Machine-learning estimates, not calculations

ML-estimated r²SCAN+rVV10 gives Hf (0001)/Mo-terminated cubic perovskite-structured SrMoO3 (001) (remark: this method has passed no lab check, and failed one on pairs that react) an interfacial work of separation of 3.79 J m-2.
ML-estimated r²SCAN+rVV10 gives hexagonal Re (10-10) covered by rhombohedral PdCoO2 (01-12) an interfacial work of separation of 3.18 J m-2.
ML-estimated r²SCAN+rVV10 predicts that cubic C (100) covered by spinel ZnCr2O4 (100) has an interfacial work of separation of 4.91 J m-2.
ML-estimated r²SCAN+rVV10 gives monoclinic AlGa3N4 (010) [wurtzite (11-20)] covered by orthorhombic InPO4 (011) an interfacial work of separation of 1.42 J m-2.
ML-estimated r²SCAN+rVV10 predicts that P63/mmc Co(10-10) on Fm-3m MgSe(100) (remark: this method failed a lab check: work of separation) has an interfacial work of separation of 1.54 J m-2.
ML-estimated r²SCAN+rVV10 predicts that CuPd (110)/rock salt-structured NbC (110) (remark: this method has passed no lab check, and failed one on pairs that react) has an interfacial work of separation of 3.68 J m-2.
ML-estimated r²SCAN+rVV10 predicts that Pnma PtSi(101) on P6/mmm NdGa2(0001) has an interfacial work of separation of 3.02 J m-2.
ML-estimated r²SCAN+rVV10 gives monoclinic BiVO4 (110) covered by hexagonal Ti2GaC (0001) (remark: this method failed a lab check: work of separation) an interfacial work of separation of 3.76 J m-2.